## InO$_{6}$Sr$_{2}$Ta (space group C2/m, #12), H$_{i}$ center, growth conditions giving the lowest defect formation energy
ML-r2SCAN with HSE06 band edges results
remark: further charges may be stable
formation energy with the Fermi level at midgap: 1.06 eV

## Au$_{3}$N$_{20}$O$_{56}$Yb (space group P-1, #2), (100) surface
ML-r2SCAN+rVV10 results
surface energy: 0.22 J/m2

## cubic Cs$_{2}$SnCl$_{6}$(100) grown on cubic C(100), coincidence cell 2
ML-r2SCAN+rVV10 results
remark: this method failed a lab check
interface separation energy: 0.17 J/m2

## KReO3S (space group P21/c)
ML-DFT (r2SCAN) results
average electron effective mass: 6.4 m_0

## Cs$_{3}$NSb$_{2}$Te$_{6}$Y$_{6}$ (space group P-31m, #162), (0001) surface
ML-r2SCAN+rVV10 results
surface energy: 0.39 J/m2

## AsPSnZn (space group Cc, #9), (010) surface
ML-r2SCAN+rVV10 results
ionization potential: 5.25 eV

## Bi$_{3}$Cu$_{2}$O$_{12}$Sb$_{3}$ (space group P2$_{1}$, #4), (21-1) surface
ML-r2SCAN+U results
ionization potential: 5.13 eV

## Ga$_{6}$La$_{4}$O$_{15}$ (space group P-1, #2), O vacancy diffusion, ion charge: -2, path: the easiest
ML-r2SCAN on a learned potential's paths results
diffusion barrier: 0.58 eV